Calculated results with some random noise added

* TiSi2, P_Si-V_Si pair, C54: approximate r2SCAN kinetic barrier to long-range diffusion (along [1 0 0]) 0.44 eV
* Al2O3 [C2/m], vacancy-mediated N diffusion, θ-phase, on O's site, paired with a vacancy of O, charge -1: approximate r2SCAN (remark: At the highest saddle the closed shell isn't the lowest electronic state) hopping barrier for long-range diffusion (along [0 1 0]) 4.62 eV